Surrogate-model predictions

ML-r2SCAN+rVV10 predicts that P41212 Ti5Si4(001) on F-43m CdTe(110) (remark: this method failed a lab check: work of separation) has a W_sep of 1.45 J m-2. ML-r2SCAN+rVV10 gives Ruddlesden-Popper Ca3Ti2O7(100) with a rock-salt LuN(100) overlayer a W_sep of 0.97 J m-2. ML-r2SCAN+rVV10 gives bcc W(110) with a tetragonal MnPd(110) overlayer a W_sep of 4.24 J m-2. ML-r2SCAN+rVV10 gives orthorhombic KO(010) with a fcc Au(100) overlayer (remark: this method failed a lab check: work of separation) a W_sep of 0.66 J m-2. ML-r2SCAN+rVV10 gives fcc Cu(100) with a tetragonal HfSiS(001) overlayer a W_sep of 1.44 J m-2. ML-r2SCAN+rVV10 predicts that rhombohedral ZnSnF6(11-20) with a body-centered tetragonal In(110) overlayer (remark: this method failed a lab check: work of separation) has a W_sep of 0.8 J m-2. ML-r2SCAN+rVV10 gives hexagonal Ru(10-11) with an orthorhombic Cu3Ge(001) overlayer a W_sep of 3.68 J m-2. ML-r2SCAN+rVV10 predicts that P21212 Pd7Se4(010) on Pm-3m Ti3InN(110) has a W_sep of 4.24 J m-2. ML-r2SCAN+rVV10 gives tetragonal Ti5Si4(001) with a TaN(10-10) [P-6m2] overlayer a W_sep of 3.05 J m-2. ML-r2SCAN+rVV10 predicts that orthorhombic InGaN2(010) [wurtzite (10-10)] with a tetragonal Nb5Si3(101) overlayer (remark: this method failed a lab check: work of separation) has a W_sep of 3.1 J m-2. ML-r2SCAN+rVV10 predicts that Aem2 Bi2TeO5(100) on I4mm BaSrTi2O6(110) [perovskite (100)] has a W_sep of 1.23 J m-2. ML-r2SCAN+rVV10 gives C15 ZrW2(111) with a fcc Rh(110) overlayer a W_sep of 5.89 J m-2. ML-r2SCAN+rVV10 predicts that fcc Cu(111) with an orthorhombic Ru4Si3(010) overlayer has a W_sep of 3.52 J m-2. ML-r2SCAN+rVV10 predicts that Fd-3m HfMo2(100) on R-3m Bi(0001) has a W_sep of 2.34 J m-2. ML-r2SCAN+rVV10 predicts that rock-salt ThP(100) with a cubic LaSe(100) overlayer has a W_sep of 1.8 J m-2. ML-r2SCAN+rVV10 gives orthorhombic CsS(010) with a cubic CdTe(111)A overlayer a W_sep of 0.36 J m-2. ML-r2SCAN+rVV10 predicts that orthorhombic P(010) with a cubic RbCaF3(100) overlayer has a W_sep of 0.36 J m-2. ML-r2SCAN+rVV10 predicts that orthorhombic Sr2Ta2O7(010) with a tetragonal Ga2AsP(100) [zincblende (110)] overlayer has a W_sep of 0.94 J m-2. ML-r2SCAN+rVV10 predicts that hexagonal NbN(10-10) with a cubic LaS(100) overlayer has a W_sep of 2.2 J m-2. ML-r2SCAN+rVV10 predicts that Pnma IrSi(101) on Pnma SrCaGe(001) (remark: this method failed a lab check: work of separation) has a W_sep of 1.94 J m-2. ML-r2SCAN+rVV10 predicts that L10 NbIr(101) with a cubic ZrRh3(111) overlayer has a W_sep of 5.29 J m-2. ML-r2SCAN+rVV10 gives Fm-3m Co(110) on Imma Zn2SnO4(010) [spinel (110)] (remark: this method failed a lab check: work of separation) a W_sep of 2.66 J m-2. ML-r2SCAN+rVV10 predicts that orthorhombic NdGaO3(110) with a hexagonal NbB2(11-20) overlayer (remark: this method failed a lab check: work of separation) has a W_sep of 1.83 J m-2. ML-r2SCAN+rVV10 gives Ce(111) on MoO3(100) (molybdite structure) (remark: this method failed a lab check: a work of adhesion's change between two substrates) a W_sep of 4.77 J m-2. ML-r2SCAN+rVV10 gives cubic Rb2S(110) with a tetragonal SnO(001) overlayer a W_sep of 0.24 J m-2. ML-r2SCAN+rVV10 gives cubic ZnSe(100) with a hexagonal WN(10-12) overlayer (remark: this method failed a lab check: work of separation) a W_sep of 2.44 J m-2. ML-r2SCAN+rVV10 gives bcc Mo(111) with a cubic Ca(111) overlayer a W_sep of 2.36 J m-2. ML-r2SCAN+rVV10 gives Pnma ZrGe(110) on P63/mmc PtSn(10-10) a W_sep of 2.08 J m-2. ML-r2SCAN+rVV10 predicts that cubic AuZn(110) with a cubic ZrN(100) overlayer has a W_sep of 2.02 J m-2. ML-r2SCAN+rVV10 gives Ag(111) on TiC(001) (rock salt structure) (remark: this method has passed no lab check, and failed one on pairs that react) a W_sep of 1.64 J m-2. ML-r2SCAN+rVV10 gives cubic Rb2O(100) with a hexagonal NbAu2(10-10) overlayer (remark: this method failed a lab check: work of separation) a W_sep of 0.81 J m-2. ML-r2SCAN+rVV10 predicts that rhombohedral RbSmS2(0001) with a trigonal CaMg2Bi2(0001) overlayer has a W_sep of 0.22 J m-2.